Output of a DFT surrogate (not calculations)

| compound | space group | functional | mh [m_0] |
|---|---|---|---|
| silver bismuth sulfide (Ag₅BiS₄) | Pmmn | ML-r²SCAN | 0.6 |
| CoH₂Br₂ | C2/m | ML-r2SCAN+U+rVV10 | 2.3 |
| C19I13CuSb2 | P-1 | ML-r2SCAN+rVV10 | 1.7 |
| KSc3Hf2N6 | P-3m1 | ML-r²SCAN | 0.6 |